# Learned estimates of DFT results (not calculations)

compound	space group	case	functional	remark	result
C7H6N2O8	C2	-	ML-r²SCAN	-	hole mass 8 m₀
double-layer BiS2	-	-	ML-r2SCAN+rVV10	this method failed a lab check	interlayer separation energy 0.37 J/m^2
InSiSe3	P-31m	P atom occupying a Se lattice site	ML-r2SCAN+rVV10 with HSE06 band edges	further charges may be stable	acceptor ionization energy (0/-1) 0.7 eV
Si4NbTe4	I4/m	(210) surface	ML-r2SCAN+rVV10	-	E_vac − E_F 4.5 eV
YCrS3	Pnma	-	ML-r2SCAN and PBEsol+U	-	static ε_r 21
Pnma LaYO3(110) on P63/mmc K3Sb(0001)	-	-	ML-r2SCAN+rVV10	this method failed a lab check	work of interfacial separation 0.7 J/m^2
Bi2Cu2Al2O9	Pbam	-	ML-HSE	-	predicted energy band gap 1.7 eV
GdPaZr4O12	P-1	-	ML-r²SCAN	-	formation energy -3.8 eV/atom
amorphous La-Lu-Zr-O (cation ratio La:Lu:Zr = 58:24:18)	-	-	ML-r2SCAN with HSE06's shift	a learned potential made the glass; this method failed a lab check	predicted Tauc band gap 5.1 eV
cobalt-tungsten-boron glass (51 at.% Co, 27 at.% W and 22 at.% B)	-	-	ML-r²SCAN	a learned potential made the glass; the modulus is about 15% above a fully relaxed glass's	modulus of elasticity in tension 220 GPa
LaPdGa4(010) surface	Cmcm	-	ML-r²SCAN	-	E_vac − E_F 4.2 eV
TeCrNbO7	P-3	-	ML-r²SCAN	-	high-frequency dielectric constant ε_∞ (r2SCAN) 5.1